Approximate values: calculated results with some random noise added.

When Al_{Si}-N_{O} in α-quartz SiO2 is treated with approximate HSE06, the (0/-) CTL above the VBM is 3.05 eV.
In this work, the E_rel (substitutional, Si atomic layer 2, main interface site = 0) for P substituting for Ge or Si at the Ge/Si(110) heterointerface (1.59×10¹⁴ cm⁻²) at the approximate r2SCAN level is 0.01 eV.
When Li_{Zn}-W_{In} in InGaZnO4 (P2/m, no. 10, ordered alloy structure) is treated with approximate HSE06, the (+/0) CTL above the VBM is about 3.10 eV.
At the approximate r2SCAN level, the Gibbs energy of GB segregation for carbon in cobalt at 750 K is about -0.9 eV.
Approximate r2SCAN+rVV10 with HSE06 band edges predicts the conduction band lineup (SnS measured from ZrS2) for SnS on ZrS2 (remark: unreliable, as it has next to no gap) to be about 1.94 eV.
The value we adopt for the approximate PBE0 (-/2-) CTL above the VBM of Cl on O's site next to a vacancy of O in monoclinic ZrO2 (P21/c) is 5.68 eV.
According to approximate r2SCAN, the shift in band alignment of GaP with respect to silicon for O_i at the GaP/Si(001) heterointerface (1.69×10¹⁴ cm⁻²) equals 0.04 eV.
At the approximate r2SCAN level, the migration energy (Em) for three-dimensional transport for Ga migration by the vacancy mechanism in In2O3 (Ia-3, bixbyite, on In's site, paired with a vacancy of In, charge -3) is 2.26 eV.
